Neural-network predictions for known or invented materials (not simulated directly).

- Cs2Ti4In5Pb2 (R-3m): ML-HSE06 hybrid DFT estimated band gap 0.00 eV
- Ge(111)–PtIn2 interface: ML-r2SCAN meta-GGA interface energy 0.72 J/m²
- LuMg3Ti3F21 (P42_12): ML-PBE0 estimated band gap 7.84 eV
- Ac24HfSn11O60 (Pm): ML-HSE06 hybrid DFT estimated band gap 4.31 eV
- amorphous Ni–Al–Zr (43 at.% Ni, 31 at.% Al and 26 at.% Zr): ML-r2SCAN meta-GGA (remark: a learned potential made the glass) formation energy -0.45 eV/atom
- Pt(111) [Fm-3m]/Na2O(110) [Fm-3m] interface: ML-r2SCAN+rVV10 (remark: this method failed a lab check) work of separation 1.44 J/m²
- Fr2Ag2TiS4 (P4_2/mcm): ML-r2SCAN meta-GGA electronic permittivity by r2SCAN 4.69
- GaAs/In0.375Ga0.625P on InP(001): ML-HSE06 + spin-orbit coupling (remark: this method failed a lab check) hole barrier from the first layer into the second 0.35 eV
- Li3Sc18In2S11 (Cmcm): ML-r2SCAN meta-GGA plasma frequency 1.94 eV
- Bi3Cd on an a-HfO2 substrate: ML-r2SCAN meta-GGA (remark: a learned potential made the glass; this method failed a lab check) effective work function 4.20 eV
- SrF2(111) [Fm-3m]/BP(110) [F-43m] heterojunction: ML-r2SCAN+rVV10 with HSE06 band edges valence offset (film less substrate) -5.07 eV
- MgTe(10-10) [P6_3mc]/BaTiF6(01-12) [R-3m] heterojunction, fit 2: ML-r2SCAN+rVV10 with HSE06 band edges valence offset (film less substrate) 5.21 eV
- Al3AgO6 (P2/m): ML-r2SCAN meta-GGA static permittivity 11.7
- amorphous SrZnGaOx (Sr:Zn:Ga = 68:18:14): ML-r2SCAN meta-GGA (remark: a learned potential made the glass) static dielectric constant 13.3
- Cs4ZnCdPdF12 (P-1): ML-r2SCAN+U (remark: without LO-TO splitting) top optical phonon 566 cm-1
- NaSbO3/KTaO3 heterostructure (substrate: LaIn0.5Lu0.5O3(001)): an ML model of a dielectric-dependent hybrid + spin-orbit coupling (remark: this method failed a lab check) hole barrier from the first layer into the second -0.30 eV